# Neural-network predictions for known or invented materials (not first-principles results)

intermetallic Mg2NbIr [Ibam, orthorhombic], neutral vacancy on the Ir sublattice (V_Ir), Ir-rich conditions
functional: ML-DFT (r2SCAN)
defect formation energy: 3.6 eV

AgRuO3 [F-43m], neutral O vacancy, O-rich
functional: ML-DFT (r2SCAN)
defect formation energy: 2.2 eV

niobium oxide Nb15O19 [P63/m, hexagonal], neutral vacancy on the O sublattice (V_O), O-rich conditions
functional: ML-DFT (r2SCAN)
defect formation energy: 5.0 eV

SrMgP2O7 [P21/c, monoclinic], neutral vacancy on the O sublattice (V_O), O-rich conditions
functional: ML-r2SCAN+U
defect formation energy: 4.7 eV

copper oxide Cu7O3 [P4/mmm, tetragonal], neutral vacancy on the Cu sublattice (V_Cu), Cu-rich conditions
functional: ML-DFT (r2SCAN)
defect formation energy: 0.3 eV

Ga4Sn4TeSe12 [Pna21, orthorhombic], neutral vacancy on the Ga sublattice (V_Ga), Ga-rich conditions
functional: ML-r2SCAN+rVV10
defect formation energy: 2.6 eV

Be4Sb2SiTe3 [I-4m2, tetragonal], neutral vacancy on the Te sublattice (V_Te), Te-rich conditions
functional: ML-r2SCAN+rVV10
defect formation energy: 4.1 eV

BaBiCuS3 [Cmcm], neutral S vacancy, S-rich
functional: ML-DFT (r2SCAN)
defect formation energy: 2.3 eV

francium indium chloride FrIn3Cl10 [Pmma, orthorhombic], neutral vacancy on the Fr sublattice (V_Fr), Fr-rich conditions
functional: ML-DFT (r2SCAN)
defect formation energy: 6.5 eV

Co3NiGa8 [Pm-3m], neutral Ga vacancy, Ga-rich
functional: ML-DFT (r2SCAN)
defect formation energy: 1.6 eV

yttrium zinc manganese oxide YZn3Mn4O12 [Im-3, cubic], neutral vacancy on the O sublattice (V_O), O-rich conditions
functional: ML-DFT (r2SCAN)
defect formation energy: 3.1 eV

intermetallic Mg2PdZn [P4/mmm, tetragonal], neutral vacancy on the Pd sublattice (V_Pd), Pd-rich conditions
functional: ML-DFT (r2SCAN)
defect formation energy: 1.7 eV

intermetallic TiNi2Pt [P4/mmm, tetragonal], neutral vacancy on the Ti sublattice (V_Ti), Ti-rich conditions
functional: ML-DFT (r2SCAN)
defect formation energy: 2.8 eV

TmNi4P2 [P42/mnm], neutral Ni vacancy, Ni-rich
functional: ML-DFT (r2SCAN)
defect formation energy: 1.0 eV

barium bismuth sulfide Ba3Bi2S6 [P42/mmc, tetragonal], neutral vacancy on the S sublattice (V_S), S-rich conditions
functional: ML-r2SCAN+rVV10
defect formation energy: 1.4 eV

Dy3SeO6 [R-3], neutral O vacancy, O-rich
functional: ML-r2SCAN+U
defect formation energy: 3.7 eV

BaSb2O6 [Pbam], neutral Sb vacancy, Sb-rich
functional: ML-DFT (r2SCAN)
defect formation energy: 10.8 eV

intermetallic CaCd2Zn [Cmcm, orthorhombic], neutral vacancy on the Zn sublattice (V_Zn), Zn-rich conditions
functional: ML-DFT (r2SCAN)
defect formation energy: 0.7 eV

SrCoTeO5 [C2/c, monoclinic], neutral vacancy on the Co sublattice (V_Co), Co-rich conditions
functional: ML-r2SCAN+U
defect formation energy: 4.1 eV

In8TaGe7N16 [I-4, tetragonal], neutral vacancy on the N sublattice (V_N), N-rich conditions
functional: ML-DFT (r2SCAN)
defect formation energy: 0.6 eV

Pr3CBr5 [C2/m], neutral Pr vacancy, Pr-rich
functional: ML-r2SCAN+rVV10
defect formation energy: 3.3 eV

strontium gold gallium selenide SrAuGaSe3 [P4cc, tetragonal], neutral vacancy on the Sr sublattice (V_Sr), Sr-rich conditions
functional: ML-DFT (r2SCAN)
defect formation energy: 6.0 eV

samarium bismuth selenide SmBiSe3 [Pnma, orthorhombic], neutral vacancy on the Se sublattice (V_Se), Se-rich conditions
functional: ML-r2SCAN+rVV10
defect formation energy: 2.2 eV

K7NaSr8Sm8Hg8 [P42/mmc], neutral Sm vacancy, Sm-rich
functional: ML-DFT (r2SCAN)
defect formation energy: 0.8 eV

intermetallic Sr2Sc3Ga27Co9 [Cmce, orthorhombic], neutral vacancy on the Sr sublattice (V_Sr), Sr-rich conditions
functional: ML-DFT (r2SCAN)
defect formation energy: 2.4 eV

intermetallic Dy2Ir2Bi [P4/mbm, tetragonal], neutral vacancy on the Bi sublattice (V_Bi), Bi-rich conditions
functional: ML-DFT (r2SCAN)
defect formation energy: 1.7 eV

neptunium indium telluride Np2InTe [Cmcm, orthorhombic], neutral vacancy on the In sublattice (V_In), In-rich conditions
functional: ML-r2SCAN+rVV10
defect formation energy: 2.1 eV

thallium gold selenide Tl4Au6Se5 [P31m, trigonal], neutral vacancy on the Se sublattice (V_Se), Se-rich conditions
functional: ML-DFT (r2SCAN)
defect formation energy: 1.4 eV

La8Sc3Al4ZrO24 [P4/m, tetragonal], neutral vacancy on the O sublattice (V_O), O-rich conditions
functional: ML-DFT (r2SCAN)
defect formation energy: 6.5 eV

C2H5NaN3O4PS [P-1], neutral N vacancy, N-rich
functional: ML-r2SCAN+rVV10
defect formation energy: 2.7 eV

V3WCr2 [P4/mmm], neutral W vacancy, W-rich
functional: ML-DFT (r2SCAN)
defect formation energy: 3.0 eV

terbium indium selenide Tb3InSe6 [Pnnm, orthorhombic], neutral vacancy on the Se sublattice (V_Se), Se-rich conditions
functional: ML-r2SCAN+rVV10
defect formation energy: 2.2 eV